Neural-network predictions for materials that may not exist.

AcLa2Sc9N12 [C2/c], (31-1) surface, from the bulk band edges by ML-r²SCAN → ionisation energy 2.97 eV